Crystal  Space group  Theory  Result
Ba2HgNpI6  P-1, No. 2  ML-r2SCAN+rVV10  estimated band gap Eg 0.82 eV
Cr2Na9Sn  P4/mmm, No. 123  ML-DFT (r2SCAN)  ωp 3.07 eV
SrLa5N4  C2/m, No. 12  ML-DFT (r2SCAN)  electrical resistivity at 300 K 87 micro-ohm cm
Ca4Gd4Cu4Te8Se3S  Cmcm  ML-r2SCAN+rVV10  heat of formation -1.49 eV atom⁻¹